ML-r2SCAN+rVV10 gives a-Al<sub>0.37</sub>Si<sub>0.33</sub>La<sub>0.3</sub>O<sub>1.665</sub> (remark: a learned potential made the glass) a Young's modulus of 87 GPa.

ML-r2SCAN+rVV10 predicts that a-Al<sub>0.69</sub>B<sub>0.24</sub>Si<sub>0.07</sub>O<sub>1.535</sub> (remark: a learned potential made the glass) has a Young's modulus of 122 GPa.

ML-r2SCAN+rVV10 gives a-La<sub>0.58</sub>Hf<sub>0.33</sub>Ti<sub>0.09</sub>O<sub>1.71</sub> (remark: a learned potential made the glass) a Young's modulus of 98 GPa.

ML-r2SCAN+rVV10 predicts that a-Sn<sub>0.78</sub>Ga<sub>0.12</sub>Ti<sub>0.1</sub>O<sub>1.94</sub> (remark: a learned potential made the glass) has a Young's modulus of 129 GPa.

ML-r2SCAN predicts that Nb<sub>52</sub>W<sub>48</sub> amorphous alloy (remark: a learned potential made the glass; the modulus is about 15% above a fully relaxed glass's) has a Young's modulus of 149 GPa.

ML-r2SCAN+rVV10 predicts that a-As<sub>24</sub>S<sub>54</sub>Se<sub>22</sub> (remark: a learned potential made the glass) has a Young's modulus of 12.3 GPa.

ML-r2SCAN+rVV10 predicts that a-Sn<sub>0.53</sub>Zn<sub>0.22</sub>Ga<sub>0.17</sub>In<sub>0.08</sub>O<sub>1.655</sub> (remark: a learned potential made the glass) has a Young's modulus of 121 GPa.

ML-r2SCAN+rVV10 predicts that a-Si<sub>0.47</sub>Al<sub>0.29</sub>Ba<sub>0.14</sub>Y<sub>0.1</sub>O<sub>1.665</sub> (remark: a learned potential made the glass) has a Young's modulus of 73 GPa.

ML-r2SCAN+rVV10 gives amorphous Al36La32W32 oxynitride with 38% N (remark: a learned potential made the glass) a Young's modulus of 95 GPa.

ML-r2SCAN predicts that C<sub>16</sub>Fe<sub>55</sub>Hf<sub>8</sub>Si<sub>21</sub> amorphous alloy (remark: a learned potential made the glass; the modulus is about 15% above a fully relaxed glass's) has a Young's modulus of 168 GPa.

ML-r2SCAN+rVV10 gives a-Zn<sub>0.42</sub>Ge<sub>0.31</sub>W<sub>0.16</sub>In<sub>0.11</sub>O<sub>1.685</sub> (remark: a learned potential made the glass) a Young's modulus of 71 GPa.

ML-r2SCAN+rVV10 gives amorphous Ga78Ge15Hf7 oxide (remark: a learned potential made the glass) a Young's modulus of 112 GPa.

ML-r2SCAN+rVV10 gives a-Al<sub>0.62</sub>Sc<sub>0.38</sub>O<sub>1.5</sub> (remark: a learned potential made the glass) a Young's modulus of 143 GPa.

ML-r2SCAN+rVV10 gives amorphous Ga63Si37 oxide (remark: a learned potential made the glass) a Young's modulus of 81 GPa.

ML-r2SCAN+rVV10 gives amorphous In72Hf21Ga7 oxide (remark: a learned potential made the glass) a Young's modulus of 115 GPa.

ML-r2SCAN+rVV10 predicts that a-Si<sub>0.53</sub>Al<sub>0.35</sub>Zr<sub>0.06</sub>Zn<sub>0.06</sub>O<sub>x</sub>N<sub>y</sub> (N/(N+O) = 0.35) (remark: a learned potential made the glass) has a Young's modulus of 148 GPa.

ML-r2SCAN+rVV10 predicts that glassy Ti14.4Ca9.1Al9.5Sn4.9O62 (remark: a learned potential made the glass) has a Young's modulus of 109 GPa.

ML-r2SCAN+rVV10 predicts that a-Al<sub>0.46</sub>Ca<sub>0.45</sub>Si<sub>0.09</sub>O<sub>1.32</sub> (remark: a learned potential made the glass) has a Young's modulus of 90 GPa.

ML-r2SCAN+rVV10 gives a-Hf<sub>0.72</sub>P<sub>0.28</sub>O<sub>2.14</sub> (remark: a learned potential made the glass) a Young's modulus of 105 GPa.

ML-r2SCAN+rVV10 gives a-Si<sub>0.53</sub>B<sub>0.42</sub>P<sub>0.05</sub>O<sub>1.815</sub> (remark: a learned potential made the glass) a Young's modulus of 43.0 GPa.

ML-r2SCAN gives amorphous P64Zr28Ta8 (remark: a learned potential made the glass; the modulus is about 15% above a fully relaxed glass's) a Young's modulus of 116 GPa.

ML-r2SCAN+rVV10 gives amorphous Hf47Lu32Si21 oxide (remark: a learned potential made the glass) a Young's modulus of 119 GPa.

ML-r2SCAN+rVV10 predicts that a-Ta<sub>0.54</sub>Ti<sub>0.24</sub>Zr<sub>0.18</sub>Ge<sub>0.04</sub>O<sub>2.27</sub> (remark: a learned potential made the glass) has a Young's modulus of 102 GPa.

ML-r2SCAN+rVV10 predicts that amorphous Sb15Si9Te72Se4 (remark: a learned potential made the glass) has a Young's modulus of 19.0 GPa.